These calculated values have been blurred a little, so none is exact.

Question: For Sc substituting for Al, Ga or In at the In0.5Al0.5As/In0.5Ga0.5As(001) interface (0.72×10¹⁴ per cm²), what is the shift of the band offsets (In0.5Al0.5As less In0.5Ga0.5As) in approximate r2SCAN? Answer: about 0.01 eV.
Entry for Si migration by the vacancy mechanism in Ru (P63/mmc, hcp, on Ru's site, paired with a vacancy of Ru): approximate r2SCAN top of the highest hop in which the guest moves = about 0.54 eV.
For the electron barrier for the a-Zr0.8Ti0.2O2/GaN heterojunction (remark: a learned potential made the glass; this method failed a lab check: barrier for electrons), the approximate r2SCAN with hybrid band edges value is about 1.8 eV.
The table lists the approximate r2SCAN transition level above valence band (+1/0) for In_Hf in o-hafnium oxide (Pca2_1, no. 29) (remark: the host may rearrange around In_Hf(+1)) as -0.6 eV.
The approximate r2SCAN value of the transition level above valence band (0/-1) for Y on Al's site next to a vacancy of N in wurtzite AlN (P63mc) is 3.65 eV.
The approximate HSE06 prediction for the binding energy (positive if they attract) (Fermi level at mid-gap) of Bi on Ge's site next to Si on Ge's site in diamond-cubic Ge (Fd-3m) is about -0.29 eV.
Q: What is the approximate HSE06 binding energy (positive if they attract) (between neutral defects) for Mg_Si–H_i in alpha-quartz silica (remark: the host may rearrange around Mg_Si(0))? A: 6.14 eV.
Q: What is the approximate r2SCAN activation energy of diffusion for Re migration by the vacancy mechanism in Ir (Fm-3m, fcc, on Ir's site, paired with a vacancy of Ir)? A: about 5.02 eV.
Modelling the GeO2(100) (rutile structure)–Cu(111) interface with approximate r2SCAN+rVV10 with HSE06 band edges, one finds that the electron barrier is -0.80 eV.
Note that the approximate r2SCAN shift of the band offsets (AlAs less GaAs) for substitutional Sc on the Al or Ga site at the AlAs/GaAs(001) heterointerface (0.78×10¹⁴ per cm²) is about 0.01 eV.
In approximate r2SCAN+rVV10 with HSE06 band edges, the hole barrier from the lower sheet into the upper associated with MoSSe on PtSeS (remark: this method failed a lab check: barrier for holes) is -1.55 eV.
Density functional theory with approximate r2SCAN (VASP, unrelaxed, k points: 2) puts the segregation energy from the bulk for phosphorus incorporated on the silicon site surrounded by 1 Ti, 2 Ge and 2 Si (plane 2, site 3) in sample 2 of Si0.5Ge0.5 contacted with amorphous Ti0.62(Si,Ge)0.38 at -0.73 eV.
In the case of antimony replacing silicon at site 3 (surrounded by 2 Ti and 3 Si) in atomic plane 2 of sample 9 of an amorphous Ti0.50Si0.50 contact on silicon, the segregation energy from the bulk from approximate r2SCAN (VASP, relaxed, spin orbit: False) is about -0.31 eV.
For Cu migration by the vacancy mechanism in Ni (Fm-3m, fcc, on Ni's site, paired with a vacancy of Ni), the vacancy formation energy at the approximate r2SCAN level of theory is 1.4 eV.
Approximate HSE06 predicts the top of the highest hop in which the guest moves for the sulfur–vacancy pair moving on the oxygen sublattice in gallium oxide (C2/m, no. 12, β-phase, 2+ charge state) to be about 1.12 eV.
For V3Pt on AlGaAs2(110) (remark: this method failed its lab check), the hole barrier expected from approximate r2SCAN with HSE06 band edges is about 1.3 eV.
For the calcium–vacancy pair moving on the aluminum sublattice in alumina (R-3c, no. 167, corundum, 4- charge state) (remark: 2 of the search's elastic bands or relaxations gave no result, which could hide a lower path; The guest and the vacancy have formal charges of one sign, so they may repel, and be kept together only by the definition), approximate r2SCAN gives the migration barrier (within the (0 0 1) plane) as 2.4 eV.
